Estimates, from a fitted model

# ML-estimated thermal conductivity k [W/m·K]; ML-estimated mean atomic volume [Å³]; ML-estimated shear modulus [GPa]; ML-estimated Vickers hardness [gigapascals]
BaBiCuS3F is 0.57 22.4 23.5 1.66
AuZnAs is 8.8 18.31 24.4 2.43
Cs9ZrHg3Cl19 is 0.351 34.9 5.6 0.67
I0.9Cl0.1F3 is 0.86 17.18 8.2 1.60
YbSbSe2O is 1.04 21.7 25.9 2.37
AgGa5O8 is 5.6 11.34 56 9.7
Sm2Hf2O7 (space group Fd-3m) is 1.94 13.51 94 12.4
ReO4 is 3.54 15.72 10.5 2.53
Sr3Mg4H2C6O20 is 2.19 10.88 38.1 3.98
TeSe2 (space group P63/mmc) is 1.52 27.9 14.1 1.00
Sr3FeS5 is 1.33 24.7 23.4 2.52
Zr0.77Ti0.23CoSb is 11.6 18.21 80 7.9
Sr(AgS)2 is 1.08 22.1 24.2 1.06
Hg5In2S8 is 0.96 24.5 14.2 1.07
Cs3N (space group P63/mcm) is 0.75 46.1 3.41 0.67
NdSb0.7Bi0.3Se2O is 1.23 23.4 27.2 1.96
ReI4 is 1.00 36.9 7.8 0.95
BiFeSe3 is 1.45 24.3 16.6 1.37
Te0.9S0.1O2 is 1.54 14.69 20.7 3.53
LiTa3(SO6)2 is 2.39 13.33 41.2 5.7
MnCr6Ni3Se13 is 1.63 18.43 35.2 3.50
CdBiAu is 23.4 23.8 16.8 1.62
Sc6CrS2 is 3.32 19.48 46.7 4.80
Na3AgSe2 is 1.40 25.7 12.3 0.74
RbAg5Te3 is 0.193 26.7 11.2 0.61
Sc2Ti2O7 is 3.24 11.09 96 11.0
Hf0.8Zr0.2Br3.23 is 0.83 31.2 9.0 1.39
Na2YLuF8 is 3.42 12.66 33.6 2.12
NaLiSi4O9 is 2.38 11.93 39.2 7.3
Fe0.2Ir0.8N is 28.7 10.71 107 13.4
SiAg3P7 is 1.60 19.04 36.9 5.6
Na2Zn3O4 (space group C2/c) is 5.0 12.72 34.8 3.84